These calculated values have been blurred a little, so none is exact.

Approximate DFT (r2SCAN) predicts the association energy for Al_Hf[-1] + Ca_Hf[0] ⇌ (Al_Hf-Ca_Hf)[-1] (> 0 is attractive) for Ca_Hf-Al_Hf in monoclinic hafnium oxide (P21/c) (remark: the host may rearrange around Al_Hf–Ca_Hf(-1); the host may rearrange around Ca_Hf(0)) to be 1.29 eV.
Result for N_O-Ga_Zn in wurtzite zinc oxide, approximate PBE0 level, association energy for Ga_Zn[+1] + N_O[0] ⇌ (Ga_Zn-N_O)[+1] (> 0 is attractive): about -0.1 eV.
We consider Cl_S-Al_Zn in cubic zinc sulfide (remark: Al_Zn–Cl_S(+2) is lower with its parts further apart), for which the approximate hybrid DFT (HSE06) association energy for Fermi energy at the valence band edge (> 0 is attractive) is about -0.4 eV.
The approximate PBE0 result for the association energy for Zn_Al[-1] + Vac_O[+2] ⇌ (Zn_Al-Vac_O)[+1] (> 0 is attractive) of Vac_O-Zn_Al in α-alumina (R-3c) is about 1.9 eV.
Within the approximate hybrid DFT (HSE06) approximation, the association energy for Ge_Ga[+1] + Vac_O[0] ⇌ (Ge_Ga-Vac_O)[+1] (> 0 is attractive) for Vac_O-Ge_Ga in β-gallium oxide takes the value 0.10 eV.
System: Al on Ga's site next to P on N's site in wurtzite GaN (P63mc); functional: approximate hybrid DFT (HSE06); association energy for Al_Ga[0] + P_N[0] ⇌ (Al_Ga-P_N)[0] (> 0 is attractive): -0.37 eV.
For F_i-P_Ge in zinc-blende Si0.5Ge0.5 (ordered alloy) (remark: F_i can rearrange into a lower defect), the association energy for Fermi energy at the conduction band edge (> 0 is attractive) expected from approximate hybrid DFT (HSE06) is about 0.5 eV.
Turning to Y_Hf-W_Hf in ordered Hf0.5Zr0.5O2 (Pc, ordered alloy), the approximate DFT (r2SCAN) association energy for W_Hf[-1] + Y_Hf[-1] ⇌ (W_Hf-Y_Hf)[-2] (> 0 is attractive) amounts to 0.0 eV.
The approximate hybrid DFT (HSE06) number for the association energy for Fermi level at the host's own trapped hole's level (> 0 is attractive) of Zr_Hf-Zr_Hf in monoclinic hafnium oxide is 0.20 eV.
The association energy for F_O[-1] + Hf_Y[-1] ⇌ (F_O-Hf_Y)[-2] (> 0 is attractive) obtained with approximate hybrid DFT (HSE06) for Hf_Y-F_O in cubic yttrium oxide (Ia-3) is 0.04 eV.
Modelling N_O-C_N in sinoite (disilicon dinitride oxide) with approximate DFT (r2SCAN), one finds that the association energy for C_N[0] + N_O[-1] ⇌ (C_N-N_O)[-1] (> 0 is attractive) is about 0.41 eV.
The approximate PBE0 prediction for the association energy for Zr_Al[+1] + H_i[-1] ⇌ (Zr_Al-H_i)[0] (> 0 is attractive) of Zr on Al's site next to interstitial H in wurtzite AlN (P63mc) is 1.37 eV.
According to approximate hybrid DFT (HSE06), the association energy for Si_B[-1] + Vac_N[-1] ⇌ (Si_B-Vac_N)[-2] (> 0 is attractive) for Si on B's site next to a vacancy of N in BN (F-43m) (remark: v_N can rearrange into a lower defect) equals 7.11 eV.
For a system consisting of F_i-O_C in 4H-silicon carbide, the approximate hybrid DFT (HSE06) association energy for O_C[+2] + F_i[-1] ⇌ (O_C-F_i)[+1] (> 0 is attractive) is 2.93 eV.
Density functional theory with approximate PBE0 puts the association energy for W_Hf[-1] + Vac_O[0] ⇌ (W_Hf-Vac_O)[-1] (> 0 is attractive) for W on Hf's site next to a vacancy of O in monoclinic HfO2 (P21/c) at about 0.74 eV.
What does approximate PBE0 give for the association energy for B_Al[0] + Vac_N[0] ⇌ (B_Al-Vac_N)[0] (> 0 is attractive) of B on Al's site next to a vacancy of N in wurtzite AlN (P63mc) (remark: B_Al–v_N can rearrange into a lower defect)? about 1.17 eV.
Estimated association energy for Fermi energy at the conduction band edge (> 0 is attractive) for H_i-P_Te in zinc telluride (ZnTe) (F-43m) (approximate hybrid DFT (HSE06)): about -0.5 eV.
